At the ML-DFT-HSE06 level, Ir2H12O4S in P21/c shows an estimated electronic band gap of 3.62 eV.